- α-Ge3N4(10-10) with a cubic rubidium fluoride (100) overlayer: ML-r²SCAN+rVV10 with HSE06 band edges valence offset (film less substrate) -2.94 eV
- defect chalcopyrite zinc indium selenide (100) with a trigonal CaMg2Sb2(0001) overlayer: ML-r²SCAN+rVV10 with HSE06 band edges valence offset (film less substrate) 1.81 eV
- rhombohedral lanthanum aluminate (10-14) with an orthorhombic InGaN2(100) [wurtzite (11-20)] overlayer: ML-r²SCAN+rVV10 with HSE06 band edges valence offset (film less substrate) 1.90 eV
- cubic cadmium telluride (110) with a cubic lead selenide (110) overlayer: ML-r²SCAN+rVV10 with HSE06 band edges valence offset (film less substrate) 0.37 eV
- monoclinic Ag2SiS3(10-1) with a cubic sodium chloride (110) overlayer: ML-r²SCAN+rVV10 with HSE06 band edges valence offset (film less substrate) -2.31 eV
- hexagonal molybdenum diselenide (0001) with a monoclinic Cu2SiS3(010) overlayer: ML-r²SCAN+rVV10 with HSE06 band edges valence offset (film less substrate) -0.66 eV
- cubic lead sulfide (110) with a cubic strontium selenide (100) overlayer: ML-r²SCAN+rVV10 with HSE06 band edges valence offset (film less substrate) -0.87 eV
- orthorhombic Si2CN4(100) with an orthorhombic calcium zirconate (001) overlayer: ML-r²SCAN+rVV10 with HSE06 band edges valence offset (film less substrate) -1.11 eV
- P42/mnm TiO2(110) on P-3m1 MgAl2C2(10-11): ML-r²SCAN+rVV10 with HSE06 band edges valence offset (film less substrate) -2.83 eV
- I4/mcm CsN3(101) on Pna21 ZnGeN2(100): ML-r²SCAN+rVV10 with HSE06 band edges valence offset (film less substrate) -0.80 eV
- Immm RbO(011) on Fd-3m Ge(100): ML-r²SCAN+rVV10 with HSE06 band edges valence offset (film less substrate) -0.98 eV
- tetragonal silver hexafluorotantalate (102) with an orthorhombic Ag2GeS3(110) overlayer: ML-r²SCAN+rVV10 with HSE06 band edges valence offset (film less substrate) 1.65 eV
- I-4 ZnGa2Te4(100) on Fm-3m MnSe(100): ML-r²SCAN+rVV10 with HSE06 band edges valence offset (film less substrate) -0.88 eV
- cubic silver chloride (100) with a cubic strontium fluoride (111) overlayer: ML-r²SCAN+rVV10 with HSE06 band edges valence offset (film less substrate) -3.48 eV
- chalcopyrite CaGeN2(110) with a tetragonal InGaP2(100) [zincblende (110)] overlayer: ML-r²SCAN+rVV10 with HSE06 band edges valence offset (film less substrate) 1.04 eV
- tetragonal CdZnTe2(100) [zincblende (110)] with a cubic Sc4C3(110) overlayer: ML-r²SCAN+rVV10 with HSE06 band edges valence offset (film less substrate) 1.28 eV
- monoclinic HZO(001) [ferroelectric hafnia (100)] with a monoclinic titanium trisulfide (001) overlayer: ML-r²SCAN+rVV10 with HSE06 band edges valence offset (film less substrate) 2.48 eV
- R-3m CuAlO2(01-12) on I41/amd HfSiO4(101): ML-r²SCAN+rVV10 with HSE06 band edges valence offset (film less substrate) 2.15 eV
- R-3m CdCl2(0001) on R-3m KPrTe2(0001): ML-r²SCAN+rVV10 with HSE06 band edges (remark: 4f levels left out) valence offset (film less substrate) -5.07 eV
- orthorhombic perovskite barium titanate (010) with an orthorhombic BaSiN2(010) overlayer: ML-r²SCAN+rVV10 with HSE06 band edges valence offset (film less substrate) 2.84 eV
- cubic sodium fluoride (100) with a cubic lithium selenide (110) overlayer: ML-r²SCAN+rVV10 with HSE06 band edges valence offset (film less substrate) 4.47 eV
- hexagonal BaAgP(0001) with a rhombohedral sodium lutetium sulfide (0001) overlayer: ML-r²SCAN+rVV10 with HSE06 band edges valence offset (film less substrate) -2.72 eV
- Pn-3m Cu2O(110) on I4mm BaSrTi2O6(110) [perovskite (100)]: ML-r²SCAN+rVV10 with HSE06 band edges valence offset (film less substrate) 2.05 eV
- tetragonal AlInAs2(112) [zincblende (110)] with a tetragonal bismuth oxychloride (001) overlayer: ML-r²SCAN+rVV10 with HSE06 band edges valence offset (film less substrate) -3.13 eV